# Estimates from a network trained on simulations

We ran ML-r2SCAN on orthorhombic Mg$_{10}$Zn$_{15}$Ir$_{2}$Rh$_{3}$ [Immm, orthorhombic] and found that its interband imaginary permittivity ε″ at 1.25 eV is 32.9.
When tetragonal Y$_{2}$Pt$_{3}$AgAl$_{4}$ [P$\bar{4}$m2, tetragonal] is calculated with ML-r2SCAN, the interband imaginary permittivity ε″ at 1.25 eV is 24.8.
We ran ML-r2SCAN on monoclinic Mg$_{8}$Rh$_{2}$Pt [C2/m, monoclinic] and found that its interband imaginary permittivity ε″ at 1.25 eV is 21.7.
We ran ML-r2SCAN on tetragonal LaFeAl$_{6}$ [P4/mmm, tetragonal] and found that its interband imaginary permittivity ε″ at 1.25 eV is 29.4.
When orthorhombic Ba$_{3}$Au$_{9}$Ni$_{2}$ [Pnn2, orthorhombic] is calculated with ML-r2SCAN, the interband imaginary permittivity ε″ at 1.25 eV is 23.1.
We ran ML-r2SCAN on monoclinic Y$_{2}$PtAl [P2/c, monoclinic] and found that its interband imaginary permittivity ε″ at 1.25 eV is 29.3.
We ran ML-r2SCAN on rhombohedral Hf$_{3}$Zn$_{15}$AgAu [R$\bar{3}$m, rhombohedral] and found that its interband imaginary permittivity ε″ at 1.25 eV is 32.8.
When tetragonal Ca$_{2}$Mg$_{2}$In [P4/mbm, tetragonal] is calculated with ML-r2SCAN, the interband imaginary permittivity ε″ at 1.25 eV is 23.3.